These calculated values have been blurred a little, so none is exact

| Formula | Case | Method | Remark | Result |
|---|---|---|---|---|
| 4H-SiC | Ti at a Si site beside an O atom occupying a C site | approximate HSE06 | - | charge-conserving binding energy for O_C(+1) + Ti_Si(0) → O_C–Ti_Si(+1) 1.28 eV |
| m-HfO2 | scandium substituting for hafnium paired with interstitial lithium | approximate HSE06 | some electrons of Sc_Hf–Li_i(-1) may be the host's own; at or just beyond a band edge in HSE06 | transition level below conduction band (-1/-2) 0.18 eV |
| θ-Al2O3 | single N atom replacing O next to Hf at a site normally held by Al | approximate HSE06 | - | binding energy (Fermi level at the conduction band's bottom) 0.17 eV |